Machine-learning estimates, not calculations

[ML-r2SCAN+rVV10] orthorhombic YGe3(010)/tetragonal AgLaOS(001) junction (remark: this method failed a lab check: work of separation): interfacial work of separation = 2.26 J/m2
[ML-r2SCAN+rVV10] HfO2(010) [Pbca]/ilmenite-type CaSnO3(01-12) junction: interfacial work of separation = 1.8 J/m2
[ML-r2SCAN+rVV10] Pm-3m ThRh3(100) on Pmn21 Cu2CdSiSe4(010) (remark: this method failed a lab check: work of separation): interfacial work of separation = 2.33 J/m2
[ML-r2SCAN+rVV10] Li(110) on La2SiO5(−101) (remark: this method failed a lab check: a work of adhesion's change between two substrates): interfacial work of separation = 0.94 J/m2
[ML-r2SCAN+rVV10] B2 TiTc(100)/delafossite PtCoO2(11-20) junction: interfacial work of separation = 3.95 J/m2
[ML-r2SCAN+rVV10] monoclinic Pd7Se2(001)/orthorhombic Sr2Sn(001) junction (remark: this method failed a lab check: work of separation): interfacial work of separation = 2.33 J/m2
[ML-r2SCAN+rVV10] Im-3m Na(110) on R-3m RbSmSe2(10-14) (remark: this method failed a lab check: work of separation): interfacial work of separation = 0.47 J/m2
[ML-r2SCAN+rVV10] tetragonal Ti4O5(101)/rhombohedral RbLaO2(0001) junction (remark: this method failed a lab check: work of separation): interfacial work of separation = 0.43 J/m2
[ML-r2SCAN+rVV10] rhombohedral LaCuO3(11-20)/orthorhombic CaZrO3(100) junction (remark: this method failed a lab check: work of separation): interfacial work of separation = 2.8 J/m2
[ML-r2SCAN+rVV10] rock-salt NaH(100)/tetragonal WO3(001) junction: interfacial work of separation = 0.5 J/m2
[ML-r2SCAN+rVV10] P42/m PdS(110) on F-43m ScPtSb(110): interfacial work of separation = 1.55 J/m2
[ML-r2SCAN+rVV10] fcc Cu(100)/cubic BeS(110) junction (remark: this method failed a lab check: work of separation): interfacial work of separation = 1 J/m2
[ML-r2SCAN+rVV10] antifluorite Li2O(111)/rhombohedral Ba3As2O8(01-15) junction: interfacial work of separation = 0.62 J/m2
[ML-r2SCAN+rVV10] I4/m Zr5Te4(110) on P63/mmc Mg(10-11): interfacial work of separation = 1.02 J/m2
[ML-r2SCAN+rVV10] L12 CuAu3(110)/hexagonal Pt2Si3(0001) junction: interfacial work of separation = 2.48 J/m2
[ML-r2SCAN+rVV10] R3m GeTe(11-20) on P41212 SiO2(100): interfacial work of separation = 1.42 J/m2
[ML-r2SCAN+rVV10] cubic ScPt(110)/hexagonal YB2(10-11) junction: interfacial work of separation = 3.06 J/m2
[ML-r2SCAN+rVV10] tetragonal MoSi2(001)/tetragonal Mo5Si3(110) junction: interfacial work of separation = 3.69 J/m2
[ML-r2SCAN+rVV10] hexagonal WC(10-10)/rhombohedral LiRhO2(10-14) junction (remark: this method failed a lab check: work of separation): interfacial work of separation = 2.91 J/m2
[ML-r2SCAN+rVV10] cubic LaNi2(100)/rhombohedral Pd20Te7(11-20) junction: interfacial work of separation = 2.82 J/m2
[ML-r2SCAN+rVV10] C2/m Nb6C5(11-1) on P6/mmm TiB2(0001): interfacial work of separation = 4.72 J/m2
[ML-r2SCAN+rVV10] Ca(111) on ReB2(11−20) (rhenium diboride structure) (remark: this method has passed no lab check, and failed one on pairs that react): interfacial work of separation = 2.98 J/m2
[ML-r2SCAN+rVV10] L12 ScRh3(111)/tetragonal MgF2(101) junction (remark: this method failed a lab check: work of separation): interfacial work of separation = 0.98 J/m2
[ML-r2SCAN+rVV10] cubic MgAu(110)/tetragonal Zr3Te(110) junction: interfacial work of separation = 2.72 J/m2